Machine-learning estimates, not calculations

estimated r2SCAN+rVV10 run on NaI(110) on top of ZnTe(110) finished: work of separation = 0.5 J/m²
estimated r2SCAN+rVV10 run on P63/mmc La(0001) on F-43m CdTe(110) (remark: this method failed a lab check: work of separation) finished: work of separation = 1.7 J/m²